Machine-learning estimates, not calculations

surrogate r2SCAN+rVV10 run on Pm-3m LaSn3(110)/Pnma Ni2Si(100) junction finished: work of separation = 2.55 J/m²
surrogate r2SCAN+rVV10 run on Re(0001) on V-ended V2AlC(0001) (211 MAX structure) (remark: this method has passed no lab check, and failed one on pairs that react) finished: work of separation = 5.76 J/m²
surrogate r2SCAN+rVV10 run on I4/mmm Pt2Si(112)/Pa-3 CuS2(100) junction finished: work of separation = 1.24 J/m²
surrogate r2SCAN+rVV10 run on I4/mmm Pa(110)/P4/mmm MnIr(112) junction finished: work of separation = 4.58 J/m²
surrogate r2SCAN+rVV10 run on Fm-3m ScS(100)/Fm-3m LaMg3(110) junction finished: work of separation = 1 J/m²
surrogate r2SCAN+rVV10 run on Pnma Fe3C(010) on P-31m SrSb2O6(10-11) (remark: this method failed a lab check: work of separation) finished: work of separation = 2.41 J/m²
surrogate r2SCAN+rVV10 run on I4/mmm In(001)/Fm-3m Co2MnSi(110) junction finished: work of separation = 2.17 J/m²
surrogate r2SCAN+rVV10 run on Pm-3m NbO(100)/P63/mmc Sc2O2S(0001) junction (remark: this method failed a lab check: work of separation) finished: work of separation = 2.33 J/m²